Read every value below as a machine-learned estimate of what the stated method would give, not as a calculation or measurement. Some random noise has been added.

We report the surrogate r2SCAN work of separation for the Au(111)/B-ended aluminium diboride-type TiB2(0001) interface after the addition of 3.6 atoms/nm² of N (remark: not checked against measurements) as 0.6 J/m2.
Based on surrogate r2SCAN, the interfacial segregation energy for Be at a site normally held by Si placed at the Au2Ga-on-Si(001) interface (remark: an idealized interface) is estimated at -1.2 eV.
Checked the surrogate r2SCAN interface segregation energy for an extra Li atom between lattice sites placed at the amorphous Al0.5Ca0.5O0.91N0.23-on-Si3Ge(001) interface (remark: an idealized interface; a learned potential made the glass) and got -1.3 eV.
We consider Mg on the Ge sublattice and interstitial O on neighbouring sites in Ge, for which the surrogate HSE06 pair binding strength (energy by which the neutral pair lies below its separate neutral constituents) is about 1.17 eV.
With surrogate HSE06, the neutral-pair binding energy for Ge (Fd-3m) containing one Sn atom in place of a host Ge atom and an interstitial vanadium atom as nearest neighbours is 0.5 eV.
Going by surrogate HSE06, the neutral-pair binding energy (positive when the pair is more stable than its separate neutral parts) for a complex of the Pd interstitial and Au at a site normally held by Al at nearest-neighbour separation in zinc-blende AlAs should be about 1.9 eV.
Q: What is the surrogate HSE06 pairing energy (isolated neutral defects minus neutral pair, positive if bound) for a defect pair in germanium with a vacancy next to substitutional Mo? A: about 1.8 eV.
The surrogate HSE06 number for the incremental binding energy (separate cluster and interstitial minus the combined complex, all neutral) of a single S2V defect in germanium with an extra Mo atom between lattice sites attached is 2.5 eV.
The surrogate r2SCAN number for the work of separation after relaxation of tugarinovite-type MoO2(-101) coated with CuAu(101), with 8.3e14 atoms/cm² of Al at the boundary (remark: not checked against measurements) is 1.72 J/m².
The surrogate HSE06 data give the defect-pair binding energy for the nearest-neighbour pair of vanadium occupying one Hf site and Co occupying one Hf site in HfO2 (Pca21) (remark: all defects neutral) as about 5.1 eV.
Going by surrogate r2SCAN, the segregation energy (best interface site versus semiconductor bulk, negative values favour pile-up) for a single Au interstitial at the interface of Si(001) with an overlayer of Ni3Sn4 (remark: an idealized interface) should be about -2.4 eV.
Property: work of separation; system: an interface holding 13.3 atoms of Cl per square nanometre between Re(0001) and Mo2C(111) (ζ-Fe2N structure) (remark: this method has passed no lab check, and failed one on pairs that react); surrogate r2SCAN+rVV10 value: 2.44 J/m2.
In surrogate HSE06, the pair binding strength (energy by which the neutral pair lies below its separate neutral constituents) associated with monoclinic HfO2 containing an extra Ni atom between lattice sites and an extra Ti atom between lattice sites as nearest neighbours is 0.1 eV.
